Values estimated by a neural network for materials that may not exist

[ML-r2SCAN] a-SiO2/a-HfO2 interface with Cs–Sc oxide interlayer (cation ratio 50:50) (remark: a learned potential made the glass; this method failed a lab check; the HfO2 is largely crystalline): threshold shift = -1.089 V
[ML-r2SCAN] rhombohedral Fe7Be14Si3 in R3m, No. 160: predicted band gap = 0.00 eV
[ML-r2SCAN+rVV10] trigonal TlBa2BiI2 in P-3m1, No. 164, neutral I vacancy (V_I), I-rich: defect formation energy = 3.43 eV
[ML-r2SCAN] hexagonal Ca6GaN5 in P6_3/mcm, No. 193 (remark: without LO-TO splitting): top optical phonon = 709 cm-1
[ML-r2SCAN] cubic WRu6Al in Fm-3m, No. 225: shear modulus = 134 GPa
[ML-r2SCAN+rVV10 with HSE06 band edges] rhombohedral ordered CdSe0.25S0.75 in R3m, No. 160, S-on-Cd antisite defect (S_Cd), in the growth that favours it most (remark: further charges may be stable): formation energy with Fermi level in mid gap = 2.31 eV
[ML-r2SCAN+rVV10] amorphous La71Sc22Zr7 oxide (remark: a learned potential made the glass): density = 5.80 g/cm³
[an ML model of a learned potential] amorphous As59S33Se8: density = 3.63 g/cm³
[ML-r2SCAN+rVV10 with HSE06 band edges] P-3m1 La2O2Se(01-11) on P21/m V2O5(001): valence offset (film less substrate) = 2.43 eV
[ML-r2SCAN] rhombohedral Bi6WO12(01-12) slab in R-3, No. 148: ionization energy = 5.19 eV
[ML-r2SCAN with HSE06's shift] a-Hf–Al–Si–O–N (23.7 at.% Hf, 9.1 at.% Al, 3.6 at.% Si, 54 at.% O and 9.5 at.% N) (remark: a learned potential made the glass; this method failed a lab check): predicted Tauc gap = 4.42 eV
[an ML model of the study of adsorption in HSE06+D4 (starting from r2SCAN's structures)] rhombohedral Bi9Sb4As3(10-17) slab in R3m, No. 160: adsorption energy of OH by HSE06+D4 = 0.22 eV
[ML-r2SCAN on a learned potential's paths] orthorhombic CaMgGe2 in Pnma, No. 62, migration of the Ge interstitial, path: the easiest: migration barrier = 0.39 eV
[ML-r2SCAN] a-Al–Si–La–O (23.1 at.% Al, 11 at.% Si, 3.8 at.% La and 62.2 at.% O) (remark: a learned potential made the glass): formation energy = -3.13 eV/atom
[ML-r2SCAN+rVV10] rhombohedral barium hexafluoronickelate(IV) (11-20)/tetragonal zirconia (101) interface (remark: this method failed a lab check): work of separation = 0.72 J/m²
[ML-r2SCAN+rVV10 with HSE06 band edges] titanium dioxide (100) (P4_2/mnm)/PbFCl-type barium hydride bromide (001) interface: valence offset (film less substrate) = -1.79 eV
[ML-r2SCAN and r2SCAN+rVV10] monoclinic LiB2N2H11 in P2_1/c, No. 14: static permittivity = 4.57
[ML-r2SCAN] Si in hcp Co at 550 K: free energy of segregation to grain boundaries = -0.26 eV
[ML-HSE06+SOC] gallium arsenide/AlxGa1−xAs (x = 0.25) heterojunction on Si0.5Ge0.5(001) (remark: this method failed a lab check): electron barrier from the first layer into the second = 0.15 eV
[ML-HSE06+SOC] Ge1−xSnx (x = 0.125)/Si0.4375Ge0.5Sn0.0625 heterojunction on Si(001) (remark: this method failed a lab check): electron barrier from the first layer into the second = -0.09 eV
[ML-HSE06] monoclinic LiBe2AlS4 in Pc, No. 7: predicted band gap = 4.82 eV
[ML-r2SCAN] RuAs2O7 in P21/m: mean electron mass = 8.1 m_e
[ML-r2SCAN+U] orthorhombic Ba3Fe4O6F5 in Pmmn, No. 59, single Fe ↔ Ba site swap, charge: 0: energy to exchange two nearby atoms = 3.60 eV
[ML-r2SCAN] orthorhombic Ta5TiCrC5(100) slab in Cmmm, No. 65: surface energy = 2.08 J/m2
[ML-r2SCAN+rVV10 with HSE06 band edges] loellingite iron diarsenide (001)/6H silicon carbide (0001)B interface: valence offset (film less substrate) = 0.98 eV
[ML-r2SCAN] GaZnAs2 in P-3m1: energy of formation = -0.10 eV/atom
[ML-r2SCAN] a-La–Al–Ga–Ti–O (18.3 at.% La, 13.9 at.% Al, 6.4 at.% Ga, 1.2 at.% Ti and 60.2 at.% O) (remark: a learned potential made the glass): static dielectric constant = 17.1
[ML-r2SCAN] Cu host with Se solute at T = 500 K: free energy of segregation to grain boundaries = -0.83 eV
[ML-r2SCAN] TiTa2N3 in P63/mmc, (20-21) surface: surface energy = 2.41 J/m2
[ML-r2SCAN] hexagonal Hg14RhBi in P-6m2, No. 187: energy of formation = 0.05 eV/atom
[ML-PBE0] Cs2LiTaO4 in R-3: static permittivity = 7.8
[ML-r2SCAN] LaNi2Al in R-3m: predicted band gap = 0.00 eV